Ag1 Mn1 Pt2 in I4/mmm, No. 139, neutral V_Mn, under manganese-rich conditions / ML-DFT (r2SCAN) / formation energy 2.31 eV
amorphous Zn21Te66Se13 / ML-r2SCAN+rVV10 (remark: a learned potential made the glass) / formation energy -0.12 eV/atom
CsSc2F7 in Cmmm, (010) surface, from the bulk band edges / ML-DFT (r2SCAN) / ionization energy 7.70 eV
HfGaIr in P63/mmc, (0001) surface / ML-DFT (r2SCAN) / surface energy 1.67 J/m2
Co1 In1 Rh1 Sc1(110) surface in F-43m, No. 216 / ML-DFT (r2SCAN) / work function 4.19 eV
zirconium in P63/mmc, No. 194, dilute Al solute / ML-DFT (r2SCAN) / heat of solution from its element -0.83 eV
In3 Pd2 Rh3 Ti5 Zr3 in Cmmm, No. 65 / ML-DFT (r2SCAN) / plasma frequency 2.27 eV
RuMo2Se4 in P-1, N on Se's site, in the growth that favours it most / ML-r2SCAN with HSE06 band edges (remark: further charges may be stable) / formation energy with Fermi level in mid gap 2.13 eV
glassy Al0.43K0.27Sc0.16Si0.14O1.3 / ML-DFT (r2SCAN) (remark: a learned potential made the glass) / static dielectric constant 8.2
glassy Se0.51Ga0.31Sb0.18 / ML-r2SCAN+rVV10 (remark: a learned potential made the glass) / formation energy -0.43 eV/atom
Ta15Sn8Sb2Se30 in Pc / ML-r2SCAN+rVV10 / bulk modulus 63 GPa
hexagonal Cd(0001) contact to hexagonal AlN(10-10) / ML-r2SCAN+rVV10 with HSE06 band edges (remark: this method failed a lab check) / electron barrier 2.80 eV